Machine-learning estimates, not calculations

estimated r²SCAN+rVV10 predicts that the NiAl (110)–OsB2 (110) interface (remark: this method has passed no lab check, and failed one on pairs that react) has a W_sep of 3.46 J/m². estimated r²SCAN+rVV10 gives orthorhombic GeS (001) with a rhombohedral GeTe (11-20) overlayer a W_sep of 0.34 J/m². estimated r²SCAN+rVV10 predicts that monoclinic Cu6Sn5 (100) with a face-centered cubic Au (110) overlayer has a W_sep of 2.29 J/m². estimated r²SCAN+rVV10 gives D0a Cu3Al (001) with a cubic FeNi3 (111) overlayer a W_sep of 4.04 J/m². estimated r²SCAN+rVV10 predicts that layered hexagonal MgMoN2 (10-10) with a cubic Cu3Au (111) overlayer (remark: this method failed a lab check: work of separation) has a W_sep of 1.69 J/m². estimated r²SCAN+rVV10 predicts that tetragonal Ba3In2O6 (001) with a body-centered cubic Nb (110) overlayer (remark: this method failed a lab check: work of separation) has a W_sep of 1.65 J/m². estimated r²SCAN+rVV10 gives β-BaO2H2 (001) with a rhombohedral As (0001) overlayer (remark: this method failed a lab check: work of separation) a W_sep of 0.33 J/m². estimated r²SCAN+rVV10 predicts that the Ce (001)–Ni2Si (101) interface (remark: this method has passed no lab check, and failed one on pairs that react) has a W_sep of 3.54 J/m². estimated r²SCAN+rVV10 gives Cmcm ScSi(010) on P6/mmm YCu5(10-10) a W_sep of 2.48 J/m². estimated r²SCAN+rVV10 predicts that α-Al (111) with a cubic SrMg (111) overlayer has a W_sep of 1.5 J/m². estimated r²SCAN+rVV10 gives rhombohedral B (10-11) with a trigonal PtSe2 (0001) overlayer (remark: this method failed a lab check: work of separation) a W_sep of 1.66 J/m². estimated r²SCAN+rVV10 predicts that tetragonal LaOF (001) with a tetragonal SnO2 (110) overlayer has a W_sep of 1.86 J/m². estimated r²SCAN+rVV10 predicts that ferroelectric orthorhombic HfO2 (110) with a rhombohedral RbNdS2 (10-14) overlayer has a W_sep of 1.08 J/m². estimated r²SCAN+rVV10 predicts that R3m InSe(0001) on P42/nmc HfO2(101) has a W_sep of 0.3 J/m². estimated r²SCAN+rVV10 gives trigonal SiO2 (10-10) with a β-Ta2N (10-10) overlayer (remark: this method failed a lab check: work of separation) a W_sep of 3.76 J/m². estimated r²SCAN+rVV10 predicts that W(110) on LiF(110) (rock salt structure) (remark: this method failed a lab check: a work of adhesion's change between two substrates) has a W_sep of 0.69 J/m². estimated r²SCAN+rVV10 predicts that Pd(111) on Ti2N(111) (anti-rutile structure) (remark: this method has passed no lab check, and failed one on pairs that react) has a W_sep of 4 J/m². estimated r²SCAN+rVV10 predicts that R-3m NaLuS2(10-14) on Pm-3m KMgF3(100) has a W_sep of 0.86 J/m². estimated r²SCAN+rVV10 predicts that hexagonal Be (0001) with a cubic LuMg (100) overlayer has a W_sep of 3 J/m². estimated r²SCAN+rVV10 predicts that Ca(111) on SrSnO3(001) (orthorhombic perovskite structure) (remark: this method failed a lab check: a work of adhesion's change between two substrates) has a W_sep of 3.34 J/m². estimated r²SCAN+rVV10 gives P-AuBr (001) with a cubic ZrIr3 (100) overlayer (remark: this method failed a lab check: work of separation) a W_sep of 1.37 J/m². estimated r²SCAN+rVV10 predicts that Fd-3m ZnAl2O4(110) on Pm-3m KZnF3(110) has a W_sep of 2.22 J/m². estimated r²SCAN+rVV10 gives cubic GaN (110) with an orthorhombic Cs2P3 (111) overlayer a W_sep of 0.52 J/m². estimated r²SCAN+rVV10 predicts that Pm-3m AuZn(100) on F-43m CuCl(110) (remark: this method failed a lab check: work of separation) has a W_sep of 1.28 J/m².